ML-r2SCAN+U gives V2Te2O7F2 (P-1) a hole mass of 11.4 m_e.
ML-r2SCAN+rVV10 gives BaGe2PN5 (Pna2_1) a hole mass of 2.44 m_e.
ML-r2SCAN+rVV10 predicts that Ga2(Ca2O4)(SeO3)2·4H2O (P-1) has a hole mass of 7.5 m_e.
ML-r2SCAN+rVV10 gives Sr11H17I3O4 (P2_1) a hole mass of 4.8 m_e.
ML-r2SCAN+rVV10 gives WMo3Se4S4 (Cc) a hole mass of 0.96 m_e.
ML-r2SCAN+rVV10 predicts that Rb(NH3)2Cl (C2/c) has a hole mass of 6.4 m_e.
ML-DFT (r2SCAN) predicts that Zn2GeO3 (P2_12_12_1) has a hole mass of 1.74 m_e.
ML-r2SCAN+rVV10 gives C26H16F8N2 (P-1) a hole mass of 6.9 m_e.
ML-DFT (r2SCAN) predicts that BiMg2AlO6 (P2_1/m) has a hole mass of 3.11 m_e.
ML-DFT (r2SCAN) predicts that Sr4TaNbO9 (Pm) has a hole mass of 4.8 m_e.
ML-r2SCAN+rVV10 gives CsPuSnSe3 (P-1) a hole mass of 2.97 m_e.
ML-r2SCAN+rVV10 predicts that C24H20CdBr10O6 (P-1) has a hole mass of 9.1 m_e.
ML-r2SCAN+rVV10 gives Na10Np3ScZnCl24 (P-1) a hole mass of 46 m_e.
ML-r2SCAN+rVV10 gives C14K17BrN2OS2 (P-1) a hole mass of 8.8 m_e.
ML-r2SCAN+rVV10 predicts that Pb4SF6 (Cmc2_1) has a hole mass of 2.72 m_e.
ML-DFT (r2SCAN) predicts that Zn5Ag2Au2O9 (P21) has a hole mass of 2.55 m_e.